Estimated by a model fitted to DFT

We ran estimated r2SCAN+rVV10 on an AlN(10-10)/RbI(100) junction and found that its work of separation (WoS) is 0.72 J/m^2.

We ran estimated r2SCAN+rVV10 on Pnma Cr3C2(001) on R-3 CaSnO3(10-14) (remark: this method failed a lab check: work of separation) and found that its work of separation (WoS) is 2.87 J/m^2.

When a ZrAl3(101)/MgPd(111) junction is calculated with estimated r2SCAN+rVV10, the work of separation (WoS) is 3.4 J/m^2.

We ran estimated r2SCAN+rVV10 on a TaRu(101)/ScGe(111) junction and found that its work of separation (WoS) is 3.19 J/m^2.

When Fddd TiSi2(111) on R-3m Bi(01-12) is calculated with estimated r2SCAN+rVV10, the work of separation (WoS) is 0.92 J/m^2.

When a PtSe2(0001)/TiGe2(010) junction is calculated with estimated r2SCAN+rVV10, the work of separation (WoS) is 0.64 J/m^2.

When a hexagonal La(0001)/CuGaS2(110) junction is calculated with estimated r2SCAN+rVV10 (remark: this method failed a lab check: work of separation), the work of separation (WoS) is 2.02 J/m^2.

When Al(001) on NbB(010) (CrB structure) is calculated with estimated r2SCAN+rVV10 (remark: this method has passed no lab check, and failed one on pairs that react), the interfacial cleavage energy is 3.47 J/m^2.

We ran estimated r2SCAN+rVV10 on N-terminated TaN(11−21) (ε-TaN structure) with a Pb(001) overlayer (remark: this method has passed no lab check, and failed one on pairs that react) and found that its interfacial cleavage energy is 1.12 J/m^2.

We ran estimated r2SCAN+rVV10 on a TiO2(100) (P4_2/mnm)/TmN(100) junction and found that its work of separation (WoS) is 0.73 J/m^2.

When P6222 CrSi2(10-10) on F-43m ZnTe(110) is calculated with estimated r2SCAN+rVV10, the work of separation (WoS) is 1.57 J/m^2.

We ran estimated r2SCAN+rVV10 on Im-3m Mo(110) on Fd-3m ZrW2(100) and found that its work of separation (WoS) is 5.36 J/m^2.

We ran estimated r2SCAN+rVV10 on Im-3m Na(100) on Im-3m Nb(111) and found that its work of separation (WoS) is 1.26 J/m^2.

We ran estimated r2SCAN+rVV10 on a Nb5N6(0001)/Zn(0001) junction and found that its work of separation (WoS) is 2.02 J/m^2.

We ran estimated r2SCAN+rVV10 on a NbB(001)/Lu(10-10) junction and found that its work of separation (WoS) is 3.65 J/m^2.

We ran estimated r2SCAN+rVV10 on a hexagonal BN(0001)/HfSe2(0001) junction and found that its work of separation (WoS) is 0.33 J/m^2.